Q: What does ML-r2SCAN+rVV10 with HSE06 band edges give for Pm-3m SrHg(100) on I-4 ZnGa2Te4(100) (remark: this method failed a lab check)?
A: The n-type SBH is 0.68 eV.

Task: estimate the ML-r2SCAN+rVV10 with HSE06 band edges result for Pm-3m ScAl3(111) on F-43m AlAs(110) (remark: this method failed a lab check).
Answer: n-type SBH 0.71 eV

Q: What does ML-r2SCAN+rVV10 with HSE06 band edges give for Pm-3m ScAl3(100) on F-43m CdSe(100) (remark: this method failed a lab check)?
A: The n-type SBH is 0.09 eV.

Q: What does ML-r2SCAN+rVV10 with HSE06 band edges give for P-3m1 Sb2Te(0001) on P-43m Cu3TaS4(110) (remark: this method failed a lab check)?
A: The n-type SBH is 1.84 eV.

Q: What does ML-r2SCAN+rVV10 with HSE06 band edges give for P63/mmc Tm(0001) on I-42d CdSnP2(100) (remark: this method failed a lab check; 4f levels left out)?
A: The n-type SBH is 0.29 eV.

Q: What does ML-r2SCAN+rVV10 with HSE06 band edges give for I4/mcm Zr2Si(101) on F-43m InSb(110) (remark: this method failed a lab check)?
A: The n-type SBH is -0.12 eV.

Q: What does ML-r2SCAN+rVV10 with HSE06 band edges give for P-3m1 ZrTe2(0001) on P42/mnm NiF2(100) (remark: this method failed a lab check)?
A: The n-type SBH is 1.93 eV.

Task: estimate the ML-r2SCAN+rVV10 with HSE06 band edges result for P63/m Ti3Se4(10-10) on Pnma Sn2S3(101) (remark: this method failed a lab check).
Answer: n-type SBH 0.41 eV

Q: What does ML-r2SCAN+rVV10 with HSE06 band edges give for I4/mmm WSi2(110) on C2/c Ta2O5(110), fit 3 (remark: this method failed a lab check)?
A: The n-type SBH is 1.32 eV.

Task: estimate the ML-r2SCAN+rVV10 with HSE06 band edges result for P4/mmm MnAl(001) on R3m KNO3(11-20) (remark: this method failed a lab check).
Answer: n-type SBH 1.06 eV

Task: estimate the ML-r2SCAN+rVV10 with HSE06 band edges result for Pm-3m RuAl(100) on I4/mmm SnF4(001) (remark: this method failed a lab check).
Answer: n-type SBH 0.00 eV

Task: estimate the ML-r2SCAN+rVV10 with HSE06 band edges result for P63/mmc RhTe(10-10) on F-43m TaRuSb(110) (remark: this method failed a lab check).
Answer: n-type SBH 0.63 eV